Surrogate-model predictions

Within ML-estimated HSE06, F on the O site paired with a C interstitial defect in monoclinic hafnium oxide (space group P21/c, monoclinic) (remark: shallow levels aren't counted) is found to have a (+1/-1) CTL above the VBM of 3.25 eV.
Within ML-HSE06, C on the B site paired with F on the N site in h-boron nitride (space group P63/mmc, hexagonal) (remark: shallow levels aren't counted) is found to have a (+1/0) CTL above the VBM of 3.6 eV.
Within ML-predicted HSE06, Mg on the Ga site paired with W on the Ga site in wurtzite gallium nitride (space group P63mc, hexagonal) (remark: shallow levels aren't counted) is found to have a (+2/+1) CTL above the VBM of 1.64 eV.
Within ML-predicted HSE06, a vacant Zn site paired with a vanadium interstitial defect in zincite (zinc oxide) (remark: shallow levels aren't counted) is found to have a (+2/+1) CTL above the VBM of 0.2 eV.
Within estimated HSE06, F on O's site next to interstitial Cu in rutile TiO2 (space group P42/mnm) (remark: shallow levels aren't counted) is found to have a (+1/0) CTL above the VBM of 3.12 eV.
Within ML-predicted HSE06, Sc on the Zr site paired with a vacant Zr site in monoclinic zirconia (remark: shallow levels aren't counted) is found to have a (-2/-3) CTL above the VBM of 2.16 eV.
Within ML-HSE06, Ca on the B site paired with La on the B site in cubic boron arsenide (space group F-43m, cubic) (remark: shallow levels aren't counted) is found to have a (+1/0) CTL above the VBM of 0.5 eV.
Within ML-estimated HSE06, Sn on the C site paired with a native C interstitial in 4H-silicon carbide (space group P63mc, hexagonal) (remark: shallow levels aren't counted) is found to have a (+3/+2) CTL above the VBM of 0.24 eV.